Estimates, from a fitted model

Table. ML-estimated highest phonon frequency [cm-1].
Ni2Ag3Ge6 [Cmcm, orthorhombic] = 250
Si2Ni2O7 [P-1, triclinic] = 1000
LiGa3 = 310
Cs2LiY(CSe)6 [Fm-3m, cubic] = 1500
Nd3H9WO12 = 2700
TiMnSb = 290
CrTeBr = 270
Al2SiS = 470
Cl24K8Re3Te = 360
Ba2SrSeO6 = 750
Zr0.8Y0.2O1.962 = 760
Cs2HfO3 = 640
ErNiTe4 = 200
NaAgTa2 = 270
VFe0.6Al0.4MoO7 = 1000
CdF6Zr = 630
Ca2Ni5Si8O22F2 = 1100
CoGe4 = 270
NaAg3(IrO3)2 = 670
Sr2MgTeO6 = 790
Cs2CF6 = 1100
HoBi(PO4)2 = 1100
GdScSeO2 = 520
Re2Sn4O = 380